Calculated results with some random noise added

When He atom at an interstitial site, q = 0 in germanium is calculated with approximate HSE06, the hopping barrier for long-range diffusion (in all three dimensions) is 0.71 eV.
When a B atom occupying a Si site paired with Ga substituting for Si in 4H-SiC (space group P63mc) is calculated with approximate HSE06, the neutral-state association energy is 0.84 eV.
When Si on Al's site next to a vacancy of Al in wurtzite AlN (space group P63mc) is calculated with approximate HSE06 (remark: v_Al can rearrange into a lower defect), the complex binding energy, Si_Al(+1) + v_Al(0) → Si_Al–v_Al(+1) is 0.23 eV.
When one I atom in place of a host Te atom directly beside the V_Cd defect in zinc-blende CdTe is calculated with approximate HSE06, the complex binding energy, I_Te(+1) + v_Cd(-2) → I_Te–v_Cd(-1) is 0.83 eV.
When a complex of silicon on the aluminum site and a hydrogen atom at an interstitial site in α-Al2O3 (space group R-3c) is calculated with approximate HSE06, the ε(0/-1) referenced to the valence band edge is 6.37 eV.
When the 1NN complex of a single B atom replacing Si with substitutional O on the N site in β-Si3N4 is calculated with approximate HSE06 (remark: the host may rearrange around O_N(-1)), the association energy for B_Si(-1) + O_N(-1) → B_Si–O_N(-2) is -0.56 eV.
We ran approximate HSE06 on Cd on In's site next to S on P's site in zinc-blende InP (space group F-43m) and found that its pair binding energy (Cd_In(-1) + S_P(+1) → Cd_In–S_P(0)) is 0.43 eV.
We ran approximate HSE06 on interstitial H next to interstitial O in HfZrO4 (space group Pc) (an ordered alloy) and found that its +1/-1 ionization level above the VBM is 2.12 eV.
When the +1 state of Sb interstitial in BN (space group P63/mmc) (hexagonal, unpaired electrons: 2) is calculated with approximate HSE06, the activation energy for migration (within the (0 0 1) plane) is 0.14 eV.
When the N_O-Zn_In complex in bixbyite In2O3 is calculated with approximate HSE06, the transition level above valence band (+1/-1) is 1.87 eV.
When Ca substituting Mg and migrating via a Mg vacancy, q = -2 in rock-salt MgO is calculated with approximate r2SCAN, the long-range migration barrier (in all three dimensions) is 2.73 eV.
We ran approximate HSE06 on substitutional Zn on the Ga site paired with one W atom in place of a host In atom at nearest-neighbour distance in InGaZnO4 (space group P2/m) (an ordered alloy) (remark: W_In(+3) may not be converged) and found that its pair binding energy (W_In(+3) + Zn_Ga(-1) → W_In–Zn_Ga(+2)) is 1.19 eV.
When the Hf-on-Ga substitution paired with Al occupying one Ga site at nearest-neighbour distance in monoclinic Ga2O3 is calculated with approximate HSE06, the binding energy when E_F lies at mid-gap is 0 eV.
When germanium replacing a zirconium atom in monoclinic ZrO2 is calculated with approximate HSE06, the E(+1/0) − E_VBM is 0.48 eV.
We ran approximate HSE06 on As-site Te with an adjacent As vacancy carrying total charge +2 in InGaAs2 (space group P-4m2) (ordered zinc-blende) (remark: The guest and the vacancy have formal charges of one sign, so they may repel, and be kept together only by the definition; In r2SCAN, at the highest saddle, a mostly filled level lies 0.22 eV above the host's conduction edge, so with that method's gap the defect may not hold this charge there) and found that its migration enthalpy (within the (0 0 1) plane) is 2.6 eV.
We ran approximate HSE06 on germanium replacing a silicon atom paired with interstitial sodium in α-quartz SiO2 (remark: the host may rearrange around Ge_Si–Na_i(-1); the host may rearrange around Na_i(-1)) and found that its stabilization energy of the pair in Ge_Si(0) + Na_i(-1) → Ge_Si–Na_i(-1) is 3 eV.